At the ML-r²SCAN with spin–orbit coupling level, AgBiOI<sub>2</sub> in #1 shows a r2SCAN band gap with spin-orbit coupling of 1.18 eV.

According to ML-r²SCAN with spin–orbit coupling, RbSbCl<sub>6</sub> in #15 has a r2SCAN band gap with spin-orbit coupling of 2.38 eV.

According to ML-r²SCAN with spin–orbit coupling, La<sub>3</sub>Al<sub>5</sub>S<sub>12</sub> in #230 has a r2SCAN band gap with spin-orbit coupling of 2.33 eV.

At the ML-r²SCAN with spin–orbit coupling level, RbLi2AsO4 in I-42m shows a r2SCAN band gap with spin-orbit coupling of 4.98 eV.